Learned estimates of DFT results for possibly hypothetical materials (not simulated directly):

Compound	Space group	Functional	Efficiency of an ideal solar cell 0.5 μm thick by direct absorption [%]
SnRhNaO4	No. 74	ML-r²SCAN shifted to the HSE06 gap	0.9
TaNb3As6O24	No. 146	ML-r²SCAN shifted to the HSE06 gap	3.1
PtMgCaO4	No. 15	ML-r²SCAN shifted to the HSE06 gap	0.6
InAlTiSrS5	No. 2	ML-r²SCAN shifted to the HSE06 gap	26.7
SnY2Fr2S9	No. 19	ML-r²SCAN+rVV10 shifted to the HSE06 gap	6.3
CoMg14BaO16	No. 47	ML-r²SCAN+U shifted to the HSE06 gap	0.0
W3Mg4TeO16	No. 3	ML-r²SCAN shifted to the HSE06 gap	0.0
C12H26N2O10	No. 2	ML-r²SCAN+rVV10 shifted to the HSE06 gap	0.0
ScAsTe	Pnma	ML-r²SCAN shifted to the HSE06 gap	9.7
Ti2H22C15N12O8	No. 2	ML-r²SCAN+rVV10 shifted to the HSE06 gap	0.4
Sc3Tl2SbTe4S3	P1	ML-r²SCAN+rVV10 shifted to the HSE06 gap	18.8
Nb10H32C16N4O9	P-1	ML-r²SCAN+rVV10 shifted to the HSE06 gap	14.7
Ba5Bi2S2	Cmc21	ML-r²SCAN+rVV10 shifted to the HSE06 gap	28.8
Pr2S2(CN2)	P-3m1	ML-r²SCAN shifted to the HSE06 gap	0.2
C12H8Cl2NiN4	No. 43	ML-r²SCAN+rVV10 shifted to the HSE06 gap	0.3
Ru3FeMn2Na3F18	No. 2	ML-r²SCAN shifted to the HSE06 gap	13.9